## Mg2RhGa6 [No. 164]
ML-r2SCAN results
density: 6.10 g cm⁻³